# ML estimates for materials that may not exist

ML-r2SCAN+rVV10 predicts that Pd(111) on Al-ended Ti2AlN(0001) (211 MAX structure) (remark: this method failed a lab check) has a work of separation W$_{sep}$ of 4.72 J m-2. ML-r2SCAN+rVV10 with HSE06 band edges predicts that a Pt(110) contact to h-BN monolayer (remark: this method failed a lab check) has an electron Schottky barrier of 2.89 eV. ML-r²SCAN predicts that Zr as a dilute alloying solute in fcc platinum has a solution energy relative to the elemental solute of -4.37 eV. ML-r2SCAN with HSE06 band edges gives the SiGe(001)/ErAu$_{2}$ interface (remark: this method failed a lab check; 4f levels left out) an electron Schottky barrier of 0.41 eV. ML-r²SCAN gives V2B5 [R-3m] a compression modulus of 279 GPa. ML-r²SCAN predicts that a-Y$_{0.72}$La$_{0.15}$Zr$_{0.07}$B$_{0.06}$O$_{1.274}$N$_{0.174}$ (remark: a learned potential made the glass) has a static dielectric constant of 20.4. ML-r2SCAN+rVV10 with HSE06 band edges gives the LaNbO$_{4}$(010)/InS(010) heterojunction a VBO (film − the substrate) of -2.56 eV. ML-HSE06 + spin-orbit coupling gives the In$_{0.1875}$Al$_{0.375}$Ga$_{0.4375}$As/AlPSb (Sb fraction 0.75) interface on a (110) CdS substrate (remark: this method failed a lab check) a VBO (first layer − the second layer) of -0.33 eV. ML-r²SCAN predicts that the (11$\bar{2}$0) Hg$_{6}$Th$_{3}$CeO$_{17}$ surface [R3m] (from the bulk band edges) has a valence band maximum below the vacuum level of 5.91 eV. ML-r2SCAN+rVV10 predicts that the (010) surface of NH4CdF3 [Fdd2] has a valence band maximum below the vacuum level of 7.80 eV. ML-HSE06 on a learned potential's paths gives vacancy-mediated O self-diffusion in zinc germanate [Imma] (ion charge: -2, path: the easiest) a migration barrier of 1.02 eV. ML-r²SCAN predicts that the (31$\bar{1}$) HgSi surface [C2/c] has an E$_{surf}$ of 0.38 J m-2. ML-r2SCAN+rVV10 gives amorphous Co56La20Al19Nb5 oxide (remark: a learned potential made the glass) an E-modulus of 96 GPa. ML-r2SCAN+rVV10 predicts that the interface between Nb(110) and Ti-ended 211 MAX-structured Ti$_{2}$AlN(0001) (remark: this method failed a lab check) has a work of separation W$_{sep}$ of 4.80 J m-2. ML-r2SCAN+rVV10 with HSE06 band edges predicts that the interface between CuPd(110) and fluorite-structured CaF$_{2}$(111) has an electron Schottky barrier of 4.21 eV. ML-r²SCAN gives the ($\bar{1}$12) SnSi$_{4}$O$_{10}$ surface [P$\bar{1}$] an E$_{surf}$ of 1.21 J m-2. ML-r²SCAN predicts that amorphous Al38Si38Ta24 oxide (remark: a learned potential made the glass) has an energy of formation of -2.98 eV per atom. ML-r²SCAN gives Sc as a dilute alloying solute in face-centered cubic rhodium a solution energy relative to the elemental solute of -2.36 eV. an ML model of an optimally tuned hybrid with spin-orbit coupling gives Li5Sc3B2Te10 [I-4] an estimated electronic band gap of 1.93 eV. ML-r²SCAN gives CoGe$_{3}$ [R$\bar{3}$m] a formation enthalpy of 0.09 eV per atom. ML-r2SCAN+rVV10 with HSE06 band edges predicts that the interface between Al(111) and BaO-ended cubic perovskite-structured BaSnO$_{3}$(001) has an electron Schottky barrier of -0.69 eV. ML-HSE gives the Se vacancy in Al$_{2}$Cu$_{2}$SeTe$_{3}$ [C2] (remark: further charges may be stable) a (0/−) charge transition level above the VBM of 1.27 eV. ML-r2SCAN on a learned potential's paths gives vacancy-mediated C self-diffusion in Rh$_{3}$V$_{5}$C$_{4}$ [P4/mbm] (path: the easiest) a migration barrier of 2.46 eV. ML-r²SCAN predicts that Se and S on each other's sites in Ga2SeS [P321] (charge: 0) has a close anti-site pair energy of -0.04 eV. ML-r²SCAN predicts that the Si(111)/Er$_{5}$Si$_{3}$ interface, with interfacial La has an energy per unit interface area of 0.21 J m-2. ML-HSE predicts that an interstitial H atom in Hg$_{2}$SrO$_{2}$Cl$_{2}$ [P2$_{1}$/c] (remark: further charges may be stable) has a (+/0) charge transition level above the VBM of 2.70 eV. ML-r²SCAN gives Fe$_{28}$Co$_{34}$P$_{19}$B$_{19}$ metallic glass (remark: a learned potential made the glass) a material density of 7.11 g/cm^3. ML-r2SCAN+rVV10 predicts that C8H7F3O6PbS [P-1] has a conduction-band effective mass of 4.8 m₀. ML-r2SCAN with HSE06 band edges predicts that the AlN(0001)/Mo$_{3}$Ga interface (remark: this method failed a lab check) has an electron Schottky barrier of 2.37 eV. ML-r²SCAN predicts that the AlSb(001)/V$_{3}$Ir interface has an energy per unit interface area of 1.18 J m-2. ML-r2SCAN+rVV10 predicts that Na2LaBiSe4 [P2/m] has a compression modulus of 40.6 GPa. ML-r2SCAN+rVV10 gives the (010) surface of Cs2InTe3 [Cc] an E$_{surf}$ of 0.21 J m-2.